Estimated by a model fitted to DFT

Crystal	Symmetry	Case	Functional	Result
monoclinic HfO2	-	O at an interstitial site in the first coordination shell of substitutional Y on the Hf site	estimated HSE06	binding energy (positive if they attract) (between neutral defects) 1.08 eV
α-aluminium oxide	-	vanadium interstitial complexed with a Fe interstitial	ML-HSE	association energy for Fe_{i}[+1] + vanadium_{i}[+1] → (Fe_{i}-vanadium_{i})[+2] (positive = bound) 0.37 eV
3C-SiC	F-43m	interstitial H with the Se-on-Si substitution as its nearest neighbour	ML-predicted HSE06	neutral-state association energy 1.88 eV
β-Si3N4	-	Ga on Si's site next to interstitial Cr	ML-predicted HSE06	binding energy with the Fermi level at the valence band's top 1.48 eV